A fitted model's guesses for possibly hypothetical materials:

Calculations on the BaSnO3/KTaO3 heterojunction (substrate: PrScO3(001)) with an ML model of a dielectric-dependent hybrid + spin-orbit coupling (remark: this method failed a lab check) yield a CBM of KTaO3 relative to BaSnO3 of 0.5 eV.

Calculations on Li2Se(111) deposited on TeO2(101) with ML-r2SCAN+rVV10 (remark: this method failed a lab check) yield a W_sep of 0.6 J m⁻².

Calculations on TiN(001) on BaO(001) (rock salt structure) with ML-r2SCAN+rVV10 with HSE06 band edges yield a ΦBn of 0.3 eV.

Calculations on Bi5Pt2O12 [C2/m] with ML-r2SCAN+U yield a plasma energy ħω_p of 1.1 eV.

With ML-r2SCANh, we obtain for Sc12Ra2H6Se3S2O26 [C222, #21] an εs of 14.

With ML-RPBE, we obtain for Pt5Sc4(301) [I4/mmm, #139] a H adsorption energy (RPBE) of -0.5 eV.

With ML-r2SCAN+U, we obtain for KAcNiO3 [C2/m] an electron band mass of 1.8 mₑ.

With ML-HSE06 + spin-orbit coupling, we obtain for the In0.625Al0.1875Ga0.1875As/GaAs1−xPx (x = 0.125) heterojunction (substrate: InP(001)) (remark: this method failed a lab check) a CBM of GaAs0.875P0.125 relative to In0.625Al0.1875Ga0.1875As of 0.1 eV.

Calculations on CrCu3F6 [R-3, #148] with ML-r²SCAN yield a formation energy per atom of -1.9 eV/atom.

Calculations on the amorphous SiO2/HfO2 interface modified by an oxide layer of 75 at.% Sr and 25 at.% Na on a cation basis with ML-r²SCAN (remark: a learned potential made the glass; this method failed a lab check; the HfO2 is largely crystalline) yield a Vt shift of -1.32 V.

Calculations on Mn3GaTcMo2 [P63/m] with ML-r2SCAN+rVV10 yield a compression modulus of 153 GPa.

Calculations on Tm on β-Ga2O3(001) with ML-r2SCAN with HSE06 band edges (remark: this method failed a lab check; 4f levels left out) yield a ΦBn of -0.1 eV.

Calculations on a-Ge–Sb–Se (32 at.% Ge, 15 at.% Sb and 53 at.% Se) with ML-r2SCAN with HSE06's shift (remark: a learned potential made the glass; this method failed a lab check) yield a predicted Tauc band gap of 1.0 eV.

With ML-r²SCAN, we obtain for a PdRu gate on amorphous Al2O3, with 4.5 interfacial O atoms per nm² (remark: a learned potential made the glass) an unrelaxed W_sep of 1.8 J m⁻².

Calculations on the (110) surface of La2C2O7 [C2/m] (from the bulk band edges) with ML-r²SCAN yield an ionisation energy of 6.4 eV.

With ML-r2SCAN+U+rVV10, we obtain for yttrium bromide (YBr3) [C2/m, #12] (remark: without LO-TO splitting) a maximum zone-center phonon frequency (no LO-TO splitting) of 212 cm⁻¹.

With ML-HSE, we obtain for Mn3Rb2O4(110) [P4/mbm, #127] (from the bulk band edges) an ionisation energy of 2.6 eV.

Calculations on IrRhY2Ge2 [Pmc2_1, #26] with ML-r²SCAN yield a compression modulus of 133 GPa.

With ML-r2SCAN+U+rVV10, we obtain for Y2W2O7 [Imma] a formation energy per atom of -2.9 eV/atom.

With ML-r²SCAN, we obtain for Hf3Ga8Sn3 [Immm, #71] a formation energy per atom of -0.2 eV/atom.

With ML-r²SCAN, we obtain for La3O4(111) [I-43d, #220] an E_surf of 0.7 J m⁻².

Calculations on Ba2LaMgF9 [Cmc21] with ML-r²SCAN yield a G-modulus of 29 GPa.

Calculations on ZrTi7Al11Ni2 [I4/mmm] with ML-r²SCAN yield a plasma energy ħω_p of 2.6 eV.

Calculations on the AlxGa1−xSb (x = 0.625)/Al0.0625Ga0.9375As0.5625Sb0.4375 heterojunction (substrate: InP(001)) with ML-HSE06 + spin-orbit coupling (remark: this method failed a lab check) yield a CBM of Al0.0625Ga0.9375As0.5625Sb0.4375 relative to Al0.625Ga0.375Sb of -0.4 eV.

With ML-HSE, we obtain for VPbNaF6(0001) [P-31c, #163] (from the bulk band edges) an ionisation energy of 6.2 eV.

With ML-r²SCAN, we obtain for the (01-12) surface of Pd2Cu3 [R-3c] an E_surf of 1.6 J m⁻².

With ML-r2SCAN+rVV10, we obtain for RhCl4·2H2O [Pbcn, #60] a hole effective mass mp* of 5 mₑ.

With ML-r2SCAN with hybrid band edges, we obtain for a GaN channel with an amorphous LaO1.29N0.14 dielectric (remark: a learned potential made the glass; this method failed a lab check) a ΔEc (La1O1.29N0.14 relative to GaN) of 1.2 eV.

Calculations on PdBi2BaO5 [P4/mbm, #127] (at 300 K) with ML-r²SCAN yield an isotopically pure lattice thermal conductivity of 2.6 W/m-K.

Calculations on Lu4Ti3O12 [P1] with ML-r²SCAN yield a predicted energy gap of 3.3 eV.

Calculations on Ga5La9SiTe12N3 [Pmc2_1, #26] with ML-r²SCAN yield a compression modulus of 52 GPa.

With ML-r2SCAN on a learned potential's paths, we obtain for V_La migration in InZnLa3 [Cmcm, #63] (path: the easiest) a diffusion energy barrier of 0.5 eV.